Estimated by a model fitted to DFT

zinc-blende InP (space group F-43m), K–F complex (K(i)–F(i))
functional: surrogate HSE06 hybrid DFT
binding energy of the complex (energy cost of separating the pair) for EF at midgap: 0.58 eV

zinc-blende SiGe (space group F-43m), H–Sb complex (H(i)–Sb(Ge)), an ordered alloy
functional: ML-estimated HSE06 hybrid DFT
binding energy of the complex (energy cost of separating the pair) for (Sb(Ge)-H(i))^{0} formed from Sb(Ge)^{+1} + H(i)^{-1}: 0.63 eV

HfZrO4 (space group Pc), N on O's site next to a vacancy of Hf, an ordered alloy
functional: estimated HSE06 hybrid DFT
remark: shallow levels aren't counted
trap level Et − Ev (+1/0): 2.29 eV

diamond-cubic Ge (space group Fd-3m), Bi on Ge's site next to interstitial C
functional: surrogate HSE06 hybrid DFT
remark: shallow levels aren't counted
trap level Et − Ev (0/−1): 0.63 eV

rhombohedral LaAlO3, Sn–Ba complex (Sn(La)–Ba(Al))
functional: ML-predicted HSE06 hybrid DFT
binding energy of the complex (energy cost of separating the pair) for (Ba(Al)-Sn(La))^{0} formed from Ba(Al)^{-1} + Sn(La)^{+1}: 0.9 eV

β-Si3N4 (space group P63/m), vacancy of N next to a vacancy of Si
functional: ML-HSE06 hybrid DFT
binding energy of the complex (energy cost of separating the pair) for (Vac(N)-Vac(Si))^{-5} formed from Vac(N)^{-1} + Vac(Si)^{-4}: -0.39 eV

4H-SiC (space group P63mc), Fe–vacancy complex (Fe(i)–Vac(Si))
functional: surrogate HSE06 hybrid DFT
binding energy of the complex (energy cost of separating the pair) for neutral pair from neutral constituents: 4.4 eV

Si (space group Fd-3m), N migration by the vacancy mechanism, diamond-cubic, on Si's site, paired with a vacancy of Si, charge -2
functional: surrogate r2SCAN meta-GGA
migration barrier: 2.37 eV

hafnon (HfSiO4), Zr–In complex (Zr(Hf)–In(Si))
functional: ML-predicted HSE06 hybrid DFT
binding energy of the complex (energy cost of separating the pair) for (In(Si)-Zr(Hf))^{0} formed from In(Si)^{0} + Zr(Hf)^{0}: 0.13 eV

zircon (ZrSiO4), Ge–Be complex (Ge(Si)–Be(Si))
functional: surrogate HSE06 hybrid DFT
remark: shallow levels aren't counted
trap depth Ec − Et (0/−1): 4.99 eV

ZB GaAs, Li–Na complex (Li(i)–Na(Ga))
functional: ML-HSE06 hybrid DFT
binding energy of the complex (energy cost of separating the pair) for (Na(Ga)-Li(i))^{-1} formed from Na(Ga)^{-2} + Li(i)^{+1}: 0.83 eV

rutile (TiO2), Nb–Ge complex (Nb(Ti)–Ge(Ti))
functional: estimated HSE06 hybrid DFT
binding energy of the complex (energy cost of separating the pair) for Fermi level at the host's own trapped hole's level: -0.02 eV

C (space group Fd-3m), S on C's site next to Se on C's site
functional: ML-predicted HSE06 hybrid DFT
remark: shallow levels aren't counted
trap level Et − Ev (+1/0): 2.83 eV

BAs (space group F-43m), Br migration by the interstitial mechanism, zinc-blende, charge -1
functional: ML-predicted r2SCAN meta-GGA
migration barrier: 1.55 eV

wurtzite GaN (space group P63mc), C on N's site next to interstitial O
functional: ML-HSE06 hybrid DFT
remark: shallow levels aren't counted
trap level Et − Ev (+4/+3): 0.2 eV

theta-Al2O3 (space group C2/m), C on O's site next to La on Al's site
functional: ML-estimated HSE06 hybrid DFT
binding energy of the complex (energy cost of separating the pair) for (C(O)-La(Al))^{+4} formed from C(O)^{+4} + La(Al)^{0}: 1.64 eV